Estimates, from a fitted model

Specification: ML-estimated band gap of Zn0.3Pd0.7PS3, 1.2 eV

Datasheet — TbMnF6
ML-estimated band gap ........ 2.25 electronvolts

Using CaPtO2? Its ML-estimated forbidden gap is 1.2 electron volts.

K5GeSb3: ML-estimated band gap = 0.83 eV